compound & space group & theory & remark & predicted change in the smallest direct energy gap per unit volumetric strain [eV] \\
\hline
In4CdAs4O & R3m, No. 160 & ML-r²SCAN+rVV10 & - & -3.1 \\
C4H7Cl3O & P2_1/c, No. 14 & ML-r²SCAN+rVV10 & - & 0.2 \\
BiGaSeO6 & P-31c & ML-r²SCAN & - & -0.9 \\
InBi3O6 & Cmc2_1, No. 36 & ML-r²SCAN & - & 1.5 \\
C6H19N7O4 & P-1, No. 2 & ML-r²SCAN & - & 1.0 \\
C5H4Cl2Cu3Si3 & P2_1/m, No. 11 & ML-r²SCAN+rVV10 & - & -0.7 \\
Y15LaO24 & C2, No. 5 & ML-r²SCAN & - & -3.4 \\
TiCu2S3 & P-1, No. 2 & ML-r²SCAN & - & 1.2 \\
FrBrCl3 & P1 & ML-r²SCAN+rVV10 & - & 0.8 \\
AgTlI2 & I4/mcm, No. 140 & ML-r²SCAN+rVV10 & - & 2.0 \\
AgAuC2O6 & P-1, No. 2 & ML-r²SCAN & - & 1.1 \\
Sc4Mg3Tm6Se18 & Cmm2, No. 35 & ML-r²SCAN & 4f levels left out & 2.0 \\